Machine-learning estimates, not calculations

{"compound": "Pd(001) on TaN-terminated TaN(11−21) (ε-TaN type)", "method": "ML-estimated r2SCAN+rVV10", "remark": "this method has passed no lab check, and failed one on pairs that react", "ideal work of separation (W_sep) [J m⁻²]": 3.8}
{"compound": "hexagonal Mg(0001)/tetragonal FePt(001)", "method": "ML-estimated r2SCAN+rVV10", "separation work [J m⁻²]": 3.3}
{"compound": "P6422 TaSi2(0001) on P-3m1 PtS2(0001)", "method": "ML-estimated r2SCAN+rVV10", "remark": "this method failed a lab check: work of separation", "separation work [J m⁻²]": 1.1}
{"compound": "tetragonal CuAu(001)/A15 Nb3Au(100)", "method": "ML-estimated r2SCAN+rVV10", "separation work [J m⁻²]": 4.3}
{"compound": "Fm-3m VN(100) on Fm-3m ScSe(100)", "method": "ML-estimated r2SCAN+rVV10", "separation work [J m⁻²]": 1.2}
{"compound": "Pnma Ru2Si(010) on P42/mnm TaO2(100)", "method": "ML-estimated r2SCAN+rVV10", "separation work [J m⁻²]": 1.7}
{"compound": "orthorhombic LaRh(010)/orthorhombic LaScO3(001)", "method": "ML-estimated r2SCAN+rVV10", "remark": "this method failed a lab check: work of separation", "separation work [J m⁻²]": 1.1}
{"compound": "Fddd TiGe2(010) on Fm-3m ScB12(111)", "method": "ML-estimated r2SCAN+rVV10", "separation work [J m⁻²]": 3.6}
{"compound": "cubic YbHg(110)/rhombohedral Sr2NI(10-14)", "method": "ML-estimated r2SCAN+rVV10", "remark": "this method failed a lab check: work of separation", "separation work [J m⁻²]": 1}
{"compound": "hexagonal Ti2AlC(0001)/trigonal CaMg2Bi2(0001)", "method": "ML-estimated r2SCAN+rVV10", "remark": "this method failed a lab check: work of separation", "separation work [J m⁻²]": 2.3}
{"compound": "bcc Na(110)/L10 MnPt(110)", "method": "ML-estimated r2SCAN+rVV10", "separation work [J m⁻²]": 1.6}
{"compound": "Cr(110) on baryte-structured BaSO4(100)", "method": "ML-estimated r2SCAN+rVV10", "remark": "this method failed a lab check: a work of adhesion's change between two substrates", "ideal work of separation (W_sep) [J m⁻²]": 0.9}
{"compound": "cubic InAs(110)/cubic Rb2Te(110)", "method": "ML-estimated r2SCAN+rVV10", "separation work [J m⁻²]": 0.4}
{"compound": "P4/mmm MnAl(001) on P4/mmm MnPt(101)", "method": "ML-estimated r2SCAN+rVV10", "separation work [J m⁻²]": 3.7}
{"compound": "tetragonal Ba2HfS4(001)/monoclinic ScTaO4(010)", "method": "ML-estimated r2SCAN+rVV10", "separation work [J m⁻²]": 1.2}
{"compound": "Fm-3m NbC(100) on I4/mmm TaNi2(001)", "method": "ML-estimated r2SCAN+rVV10", "separation work [J m⁻²]": 4.2}
{"compound": "cubic BaF2(110)/cubic Ca3SnO(110)", "method": "ML-estimated r2SCAN+rVV10", "separation work [J m⁻²]": 0.8}
{"compound": "W(110) on cuprite-structured Cu2O(111)", "method": "ML-estimated r2SCAN+rVV10", "remark": "this method failed a lab check: a work of adhesion's change between two substrates", "ideal work of separation (W_sep) [J m⁻²]": 3.2}
{"compound": "P4/mmm NbIr(110) on Pm-3m KMgF3(100)", "method": "ML-estimated r2SCAN+rVV10", "remark": "this method failed a lab check: work of separation", "separation work [J m⁻²]": 1.1}
{"compound": "rhombohedral MoB2(10-11)/α2-Ti3Al(10-10)", "method": "ML-estimated r2SCAN+rVV10", "separation work [J m⁻²]": 5.5}
{"compound": "P4/mmm MnIr(101) on P63/mmc Ho(10-10)", "method": "ML-estimated r2SCAN+rVV10", "separation work [J m⁻²]": 3.4}
{"compound": "orthorhombic YGe(010)/orthorhombic Sb2S3(100)", "method": "ML-estimated r2SCAN+rVV10", "remark": "this method failed a lab check: work of separation", "separation work [J m⁻²]": 1.4}
{"compound": "MAX-phase Ti2AlN(0001)/rhombohedral Fe2O3(01-12)", "method": "ML-estimated r2SCAN+rVV10", "remark": "this method failed a lab check: work of separation", "separation work [J m⁻²]": 4.1}
{"compound": "CsCl-type TbZn(100)/B2 VTc(110)", "method": "ML-estimated r2SCAN+rVV10", "separation work [J m⁻²]": 3.6}
{"compound": "L21 Co2FeAl(110)/FeB-type ZrGe(110)", "method": "ML-estimated r2SCAN+rVV10", "separation work [J m⁻²]": 2.9}
{"compound": "α-Ti3SiC2(0001)/cubic Rb2S(111)", "method": "ML-estimated r2SCAN+rVV10", "remark": "this method failed a lab check: work of separation", "separation work [J m⁻²]": 0.7}
{"compound": "delafossite PtCoO2(01-12)/tetragonal WSi2(001)", "method": "ML-estimated r2SCAN+rVV10", "separation work [J m⁻²]": 3}
{"compound": "rhombohedral RbLaO2(10-14)/rhombohedral NaTmS2(10-14)", "method": "ML-estimated r2SCAN+rVV10", "separation work [J m⁻²]": 1.2}
{"compound": "Zr(0001) on rock salt-structured VN(001)", "method": "ML-estimated r2SCAN+rVV10", "remark": "this method has passed no lab check, and failed one on pairs that react", "ideal work of separation (W_sep) [J m⁻²]": 3.6}
{"compound": "rutile RuO2(101)/hexagonal PrBr3(10-10)", "method": "ML-estimated r2SCAN+rVV10", "remark": "this method failed a lab check: work of separation", "separation work [J m⁻²]": 0.7}
{"compound": "orthorhombic Pd3Te2(110)/rhombohedral KDyS2(0001)", "method": "ML-estimated r2SCAN+rVV10", "remark": "this method failed a lab check: work of separation", "separation work [J m⁻²]": 0.5}
{"compound": "tetragonal MnF2(100)/orthorhombic ScAlN2(010) [wurtzite (10-10)]", "method": "ML-estimated r2SCAN+rVV10", "separation work [J m⁻²]": 2.3}